Estimated by a model fitted to DFT

surrogate r2SCAN+rVV10 gives In(101) on a SrMoO4(001) (scheelite type) substrate (remark: this method failed a lab check: a work of adhesion's change between two substrates) a reversible work per unit area to separate the interface into two free surfaces of 0.41 J m-2. surrogate r2SCAN+rVV10 predicts that Au(001) on a LaAlO3(10−10) (rhombohedral perovskite type) substrate (remark: this method failed a lab check: a work of adhesion's change between two substrates) has a reversible work per unit area to separate the interface into two free surfaces of 0.83 J m-2. surrogate r2SCAN+rVV10 gives the cubic CoSi2(110)/tetragonal Ir3Si(001) interface a work per unit area to separate the interface into two free surfaces of 4.99 J m-2. surrogate r2SCAN+rVV10 gives the tetragonal MnAl(001)/hexagonal Zr5Si3(10-10) interface a work per unit area to separate the interface into two free surfaces of 3.83 J m-2.